Calculated results with some random noise added

Si substituting for La complexed with a native O interstitial in hexagonal La2O3 (space group No. 164) was studied in approximate HSE (remark: the host may rearrange around O_i(+2)), where its binding energy (positive if they attract) (Fermi level at the host's own trapped hole's level) equals -0.15 eV.
Within approximate HSE, Mg substituting for Ga complexed with Zn substituting for Ga in GaN is found to have a transition level below conduction band (0/-1) of 2.97 eV.
Within approximate HSE, Al substituting for Hf complexed with an O-site vacancy in monoclinic HfO2 is found to have a binding energy (positive if they attract) (Al_Hf(-1) + v_O(+2) → Al_Hf–v_O(+1)) of 1.4 eV.
Sn_i diffusion in garnet Y3Al5O12 (doubly positive) was studied in approximate r²SCAN, where its migration barrier (in all three dimensions) equals 0.73 eV.
V_Ta-mediated Ru_Ta diffusion in bcc Ta was studied in approximate r²SCAN, where its migration barrier (in all three dimensions) equals 1.8 eV.
B substituting for Si complexed with an O-site vacancy in zircon-type HfSiO4 was studied in approximate HSE, where its transition level above valence band (+1/0) equals 5.02 eV.
B substituting for Al complexed with a native N interstitial in AlN was studied in approximate HSE, where its transition level above valence band (+3/+2) equals 0.99 eV.
C substituting for O complexed with interstitial H in monoclinic ZrO2 was studied in approximate HSE (remark: C_O–H_i(+7) may not be converged; C_O(+6) may not be converged), where its binding energy (positive if they attract) (C_O(+6) + H_i(+1) → C_O–H_i(+7)) equals -0.62 eV.